NaCl-type ThS(110) slab
functional: ML-r²SCAN
γ_surf: 1.22 J/m^2

ZnSr2O3(100) slab (Cmc21)
functional: ML-r²SCAN
γ_surf: 0.66 J/m^2

GaPtHfLi(110) slab (F-43m)
functional: ML-r2SCAN+rVV10
γ_surf: 2.03 J/m^2

Ti3Zr2Al2(10-1) slab (C2/m)
functional: ML-r²SCAN
γ_surf: 1.90 J/m^2

Ga2Sc3N(111) slab (P4132)
functional: ML-r²SCAN
γ_surf: 1.44 J/m^2

Y3ThAs4 (Cmmm), (110) surface
functional: ML-r2SCAN+rVV10
γ_surf: 1.81 J/m^2

HgMg2Te2S(310) slab (Cmc21)
functional: ML-r2SCAN+rVV10
γ_surf: 0.40 J/m^2

TiSnO4(100) slab (Cmmm)
functional: ML-r²SCAN
γ_surf: 1.13 J/m^2